Compound; Symmetry; Case; Method; Result
Na10SrSn12; I-43m; at 300 K; ML-DFT (r2SCAN); monoisotopic lattice thermal conductivity 0.50 W/(m K)
Ag2GeSeS2; Cmc21; -; ML-r2SCAN+rVV10; mean κ_lat at room temperature with no phonon–isotope scattering (r2SCAN phonon BTE) 0.40 W/(m K)
Ca2Mg2As3; C2/m; at 300 K; ML-DFT (r2SCAN); monoisotopic lattice thermal conductivity 2.99 W/(m K)
Ge7TeSe7S; Cmc2_1, #36; -; ML-r2SCAN+rVV10; mean κ_lat at room temperature with no phonon–isotope scattering (r2SCAN phonon BTE) 2.25 W/(m K)